Estimates from a network trained on simulations.

crystal  functional  remark  result
Im-3m Ta(110) on C2/m As2Te3(100)  ML-r²SCAN+rVV10  this method failed a lab check  interface separation energy 2.90 J/m2
BiBr₂ bilayer  ML-r²SCAN+rVV10  this method failed a lab check  separation work 0.189 J/m2
amorphous Sc₀.₅₆Ga₀.₄₄O₀.₈₁N₀.₄₆  ML-r2SCAN  a learned potential made the glass  form. energy -2.25 eV/atom
amorphous La₀.₆Hf₀.₄O₁.₇/GaN interface  ML-r²SCAN with hybrid band edges  a learned potential made the glass; this method failed a lab check  conduction band offset (La₀.₆Hf₀.₄O₁.₇ relative to GaN) 1.83 eV